{"formula": "amorphous Ge91Co9 oxynitride with 42% N", "xc": "ML-r2SCAN+rVV10", "remark": "a learned potential made the glass", "formation energy per atom [eV per atom]": -1.04}
{"formula": "C₁₄H₁₀HgN₆S₂", "sg": "C2/c", "xc": "ML-r2SCAN+rVV10", "G-modulus [GPa]": 5.2}
{"formula": "Au₅HfSc₄", "sg": "P4/mmm", "xc": "ML-r²SCAN", "G-modulus [GPa]": 39.7}
{"formula": "P-62m TaN(10-10) on P21/m HfS3(001)", "xc": "ML-r2SCAN+rVV10 with HSE06 band edges", "remark": "this method failed a lab check", "n-type Schottky barrier [eV]": 0.14}